CuNi2As2 (space group I4/mmm) was studied in ML-r2SCAN, where its modulus of rigidity equals 27.8 GPa.

In0.3125Ga0.6875As0.75Sb0.25/GaAs0.375Sb0.625 on InAs(110) was studied in ML-HSE06 with spin–orbit coupling (remark: this method failed a lab check), where its conduction band step from In0.3125Ga0.6875As0.75Sb0.25 to GaAs0.375Sb0.625 equals 0.36 eV.

Within ML-r2SCAN, scandium dissolved at low concentration in fcc elemental magnesium is found to have a ΔH_sol (elemental solute reference) of 0.13 eV.

Ca3NaAu3 (space group C2/m) was studied in ML-r2SCAN, where its modulus of rigidity equals 15.9 GPa.

Within ML-r2SCAN, a (1 1 0)-oriented surface of monocalcium silicate (CaSiO3) (space group C2/c) (from the bulk band edges) is found to have an ionization potential of 7.31 eV.

Rh2Si3Se3 (space group R-3) was studied in ML-r²SCAN+rVV10, where its predicted band gap equals 0.82 eV.

Ga33Te36Se31 glass (at.%) was studied in an ML model of a learned potential, where its mass density equals 4.93 g/cc.

Within ML-r2SCAN, Zr4Au4InSn3 (space group P-43m) is found to have a modulus of rigidity of 45.7 GPa.

Within ML-r²SCAN+rVV10 with HSE06 band edges, monolayer HfS2 on Ru(10-10) (remark: this method failed a lab check) is found to have an n-type barrier height of 0.56 eV.

Al3Y on amorphous HfO2 was studied in ML-r2SCAN (remark: a learned potential made the glass; this method failed a lab check), where its gate electrode EWF equals 3.42 eV.

LaInS3 (space group Pna21) was studied in ML-r2SCAN, where its optical permittivity ε_opt equals 7.07.

Pd6Au2Al (space group P42/mnm) was studied in ML-r2SCAN, where its plasma frequency equals 4.58 eV.

YGaTiO5 (space group Pbam) was studied in ML-r²SCAN, averaged at 300 K, over all directions, where its average hole effective mass equals 3.5 mₑ.

Within ML-r2SCAN, InZrF7 (space group P21/c) (remark: without LO-TO splitting) is found to have a highest Γ-point phonon frequency of 665 cm⁻¹.

Within ML-r²SCAN+rVV10 with HSE06 band edges, P63/mmc MnSb(10-10) deposited on R-3m B6O(0001) (remark: this method failed a lab check) is found to have an n-type barrier height of 0.22 eV.

Within ML-HSE06 on a learned potential's paths, As vacancy migration in Cs4K2Ca9Sb7As (space group Cc) (ion charge: -3, path: the easiest) is found to have a migration energy ΔEm of 1.99 eV.